Task: estimate the ML-r²SCAN result for the Rh$_3$Ti/a-HfO$_2$ interface (remark: a learned potential made the glass).
Answer: work of adhesion W$_{ad}$ for rigid separation 2.32 J/m²

Task: estimate the ML-r²SCAN result for the largely disordered Rh$_3$Nb/a-ZrO$_2$ interface, interfacial oxygen 4.5 nm⁻² (remark: a learned potential made the glass).
Answer: work of adhesion W$_{ad}$ for rigid separation 3.68 J/m²

Q: What does ML-r²SCAN give for Al on amorphous ZrO2 (remark: a learned potential made the glass)?
A: The work of adhesion W$_{ad}$ for rigid separation is 2.11 J/m².

Task: estimate the ML-r²SCAN result for the HfBa/a-HfO$_2$ interface (remark: a learned potential made the glass).
Answer: work of adhesion W$_{ad}$ for rigid separation 2.41 J/m²

Q: What does ML-r²SCAN give for the crystalline Hf$_3$WC$_4$/a-HfO$_2$ interface (remark: a learned potential made the glass)?
A: The work of adhesion W$_{ad}$ for rigid separation is 2.05 J/m².

Q: What does ML-r²SCAN give for the crystalline MoTiN$_2$/a-Al$_2$O$_3$ interface, interfacial oxygen 2 nm⁻² (remark: a learned potential made the glass)?
A: The work of adhesion W$_{ad}$ for rigid separation is 2.74 J/m².

Q: What does ML-r²SCAN give for the Rh$_3$Zn/a-ZrO$_2$ interface (remark: a learned potential made the glass)?
A: The work of adhesion W$_{ad}$ for rigid separation is 1.58 J/m².

Q: What does ML-r²SCAN give for Tl3Hf on amorphous HfO2 (remark: a learned potential made the glass)?
A: The work of adhesion W$_{ad}$ for rigid separation is 1.19 J/m².

Task: estimate the ML-r²SCAN result for the crystalline Mo$_3$NbN$_4$/a-HfO$_2$ interface (remark: a learned potential made the glass).
Answer: work of adhesion W$_{ad}$ for rigid separation 2.17 J/m²

Q: What does ML-r²SCAN give for the crystalline V$_3$Ta/a-ZrO$_2$ interface, interfacial oxygen 7 nm⁻² (remark: a learned potential made the glass)?
A: The work of adhesion W$_{ad}$ for rigid separation is 3.24 J/m².

Task: estimate the ML-r²SCAN result for the Zn$_3$Ir/a-Al$_2$O$_3$ interface (remark: a learned potential made the glass).
Answer: work of adhesion W$_{ad}$ for rigid separation 1.06 J/m²

Task: estimate the ML-r²SCAN result for Ru3Fe on amorphous SiO2 (remark: a learned potential made the glass).
Answer: work of adhesion W$_{ad}$ for rigid separation 0.90 J/m²

Q: What does ML-r²SCAN give for the crystalline TiVN$_2$/a-Al$_2$O$_3$ interface (remark: a learned potential made the glass)?
A: The work of adhesion W$_{ad}$ for rigid separation is 1.15 J/m².

Task: estimate the ML-r²SCAN result for the BaNi/a-ZrO$_2$ interface (remark: a learned potential made the glass).
Answer: work of adhesion W$_{ad}$ for rigid separation 2.40 J/m²

Q: What does ML-r²SCAN give for the Rh$_3$Ti/a-Al$_2$O$_3$ interface (remark: a learned potential made the glass)?
A: The work of adhesion W$_{ad}$ for rigid separation is 1.82 J/m².

Task: estimate the ML-r²SCAN result for CrTi on amorphous Al2O3 with 2 O/nm² between them (remark: a learned potential made the glass).
Answer: work of adhesion W$_{ad}$ for rigid separation 3.28 J/m²

Task: estimate the ML-r²SCAN result for the crystalline Hf$_3$WC$_4$/a-Al$_2$O$_3$ interface, interfacial oxygen 4.5 nm⁻² (remark: a learned potential made the glass).
Answer: work of adhesion W$_{ad}$ for rigid separation 2.74 J/m²

Q: What does ML-r²SCAN give for the crystalline V$_3$MoC$_4$/a-ZrO$_2$ interface (remark: a learned potential made the glass)?
A: The work of adhesion W$_{ad}$ for rigid separation is 1.32 J/m².

Task: estimate the ML-r²SCAN result for Ba3Sr on amorphous ZrO2 (remark: a learned potential made the glass).
Answer: work of adhesion W$_{ad}$ for rigid separation 2.99 J/m²

Task: estimate the ML-r²SCAN result for the Sn$_3$Os/a-HfSiO$_4$ interface, interfacial oxygen 7 nm⁻² (remark: a learned potential made the glass).
Answer: work of adhesion W$_{ad}$ for rigid separation 1.31 J/m²

Task: estimate the ML-r²SCAN result for the crystalline V$_3$AlN$_4$/a-Al$_2$O$_3$ interface, interfacial oxygen 4.5 nm⁻² (remark: a learned potential made the glass).
Answer: work of adhesion W$_{ad}$ for rigid separation 3.67 J/m²

Task: estimate the ML-r²SCAN result for the NbSr/a-Al$_2$O$_3$ interface, interfacial oxygen 7 nm⁻² (remark: a learned potential made the glass).
Answer: work of adhesion W$_{ad}$ for rigid separation 2.23 J/m²

Task: estimate the ML-r²SCAN result for the crystalline TaNbN$_2$/a-HfO$_2$ interface (remark: a learned potential made the glass).
Answer: work of adhesion W$_{ad}$ for rigid separation 1.43 J/m²

Task: estimate the ML-r²SCAN result for the crystalline IrW/a-ZrO$_2$ interface, interfacial oxygen 7 nm⁻² (remark: a learned potential made the glass).
Answer: work of adhesion W$_{ad}$ for rigid separation 2.60 J/m²

Q: What does ML-r²SCAN give for the crystalline TiTlN$_2$/a-ZrO$_2$ interface (remark: a learned potential made the glass)?
A: The work of adhesion W$_{ad}$ for rigid separation is 1.74 J/m².

Q: What does ML-r²SCAN give for Ta3Ti on amorphous ZrO2 with 4.5 O/nm² between them (remark: a learned potential made the glass)?
A: The work of adhesion W$_{ad}$ for rigid separation is 3.63 J/m².

Q: What does ML-r²SCAN give for the HfOs/a-HfO$_2$ interface, interfacial oxygen 7 nm⁻² (remark: a learned potential made the glass)?
A: The work of adhesion W$_{ad}$ for rigid separation is 3.73 J/m².

Task: estimate the ML-r²SCAN result for the Ca$_3$La/a-HfSiO$_4$ interface (remark: a learned potential made the glass).
Answer: work of adhesion W$_{ad}$ for rigid separation 2.96 J/m²

Q: What does ML-r²SCAN give for CdTa on amorphous SiO2 (remark: a learned potential made the glass)?
A: The work of adhesion W$_{ad}$ for rigid separation is 0.33 J/m².

Task: estimate the ML-r²SCAN result for the GaTa/a-HfO$_2$ interface (remark: a learned potential made the glass).
Answer: work of adhesion W$_{ad}$ for rigid separation 1.21 J/m²

Q: What does ML-r²SCAN give for the OsTi/a-HfO$_2$ interface, interfacial oxygen 7 nm⁻² (remark: a learned potential made the glass)?
A: The work of adhesion W$_{ad}$ for rigid separation is 3.71 J/m².

Task: estimate the ML-r²SCAN result for the Fe$_3$Al/a-HfO$_2$ interface, interfacial oxygen 2 nm⁻² (remark: a learned potential made the glass).
Answer: work of adhesion W$_{ad}$ for rigid separation 2.80 J/m²